Estimated by a model fitted to DFT

cubic YAg(111)/hexagonal CdSe(0001)A; ML-predicted r2SCAN+rVV10 (remark: this method failed a lab check: work of separation); interfacial work of separation 2.2 J/m^2
monoclinic Cu₂GeS₃(010)/orthorhombic Ba₂ZnSb₂(010); ML-predicted r2SCAN+rVV10; interfacial work of separation 0.8 J/m^2